Machine-learning estimates (not simulated directly).

## TiAl/AlGaN2(000-1)
ML-r²SCAN with HSE06 band edges results
remark: this method failed a lab check
Schottky barrier to the conduction band: 1.09 eV

## Nb3Te/SiGe(001)
ML-r²SCAN with HSE06 band edges results
remark: this method failed a lab check
Schottky barrier to the conduction band: 0.62 eV

## Mo3S4/Ge(001)
ML-r²SCAN with HSE06 band edges results
remark: this method failed a lab check
Schottky barrier to the conduction band: 0.52 eV

## Fe on AlGaN2(10-10)
ML-r²SCAN with HSE06 band edges results
remark: this method failed a lab check
Schottky barrier to the conduction band: 1.93 eV

## TaIr/O-terminated diamond(001)
ML-r²SCAN with HSE06 band edges results
remark: this method failed a lab check
Schottky barrier to the conduction band: 3.27 eV

## HfNi2Ga/InP(110)
ML-r²SCAN with HSE06 band edges results
remark: this method failed a lab check
Schottky barrier to the conduction band: 0.22 eV

## Sn/GaN(000-1)
ML-r²SCAN with HSE06 band edges results
remark: this method failed a lab check
Schottky barrier to the conduction band: 1.10 eV

## Ti5Ge3 on N-terminated diamond(111)
ML-r²SCAN with HSE06 band edges results
remark: this method failed a lab check
Schottky barrier to the conduction band: 0.95 eV

## LaCu2 on c-BN(110)
ML-r²SCAN with HSE06 band edges results
remark: this method failed a lab check
Schottky barrier to the conduction band: 2.31 eV

## ScNi2Ga/GaN(10-10)
ML-r²SCAN with HSE06 band edges results
remark: this method failed a lab check
Schottky barrier to the conduction band: 0.81 eV

## Co2Si on Si(001), with segregated Mg
ML-r²SCAN with HSE06 band edges results
remark: this method failed a lab check
Schottky barrier to the conduction band: 0.51 eV

## Zr5Ge3/ZnO(10-10)
ML-r²SCAN with HSE06 band edges results
remark: this method failed a lab check
Schottky barrier to the conduction band: -0.20 eV

## Er5Si3 on Si(111), with segregated Al
ML-r²SCAN with HSE06 band edges results
remark: this method failed a lab check; 4f levels left out
Schottky barrier to the conduction band: 0.34 eV

## PtCoO2/N-terminated diamond(111)
ML-r²SCAN with HSE06 band edges results
remark: this method failed a lab check
Schottky barrier to the conduction band: 2.31 eV

## Hf4CuSi4/GaN(000-1)
ML-r²SCAN with HSE06 band edges results
remark: this method failed a lab check
Schottky barrier to the conduction band: 0.63 eV

## NiB/AlGaAs2(110)
ML-r²SCAN with HSE06 band edges results
remark: this method failed a lab check
Schottky barrier to the conduction band: 0.84 eV

## Ti3SiC2/InAlAs2(110)
ML-r²SCAN with HSE06 band edges results
remark: this method failed a lab check
Schottky barrier to the conduction band: 0.35 eV

## Zr2Cu on 6H-SiC(000-1)
ML-r²SCAN with HSE06 band edges results
remark: this method failed a lab check
Schottky barrier to the conduction band: 1.03 eV

## AuCu/CdSe(000-1)
ML-r²SCAN with HSE06 band edges results
remark: this method failed a lab check
Schottky barrier to the conduction band: 0.15 eV

## IrGa/AlN(0001)
ML-r²SCAN with HSE06 band edges results
remark: this method failed a lab check
Schottky barrier to the conduction band: 2.79 eV

## Zr5Si3/α-Ga2O3(0001)
ML-r²SCAN with HSE06 band edges results
remark: this method failed a lab check
Schottky barrier to the conduction band: 0.05 eV

## Mg3La/In2AsP(110)
ML-r²SCAN with HSE06 band edges results
remark: this method failed a lab check
Schottky barrier to the conduction band: -0.22 eV

## Hf3Rh5 on Si(111)
ML-r²SCAN with HSE06 band edges results
remark: this method failed a lab check
Schottky barrier to the conduction band: 0.58 eV

## RhSi/CdS(000-1)
ML-r²SCAN with HSE06 band edges results
remark: this method failed a lab check
Schottky barrier to the conduction band: 0.43 eV

## MoAl5/Si(001), with interfacial Sr
ML-r²SCAN with HSE06 band edges results
remark: this method failed a lab check
Schottky barrier to the conduction band: 0.28 eV

## Hf2Si/InP(001)
ML-r²SCAN with HSE06 band edges results
remark: this method failed a lab check
Schottky barrier to the conduction band: 0.36 eV

## LuSi on AlN(0001)
ML-r²SCAN with HSE06 band edges results
remark: this method failed a lab check
Schottky barrier to the conduction band: 2.17 eV

## Hf2Cu/CdTe(110)
ML-r²SCAN with HSE06 band edges results
remark: this method failed a lab check
Schottky barrier to the conduction band: -0.08 eV

## Ni2Ga3/c-BN(001)
ML-r²SCAN with HSE06 band edges results
remark: this method failed a lab check
Schottky barrier to the conduction band: 3.16 eV

## SrSi/BeTe(001)
ML-r²SCAN with HSE06 band edges results
remark: this method failed a lab check
Schottky barrier to the conduction band: 1.32 eV

## ZrOs2 on AlN(0001)
ML-r²SCAN with HSE06 band edges results
remark: this method failed a lab check
Schottky barrier to the conduction band: 2.89 eV

## Ti3Cu4/AlGaN2(0001)
ML-r²SCAN with HSE06 band edges results
remark: this method failed a lab check
Schottky barrier to the conduction band: 1.19 eV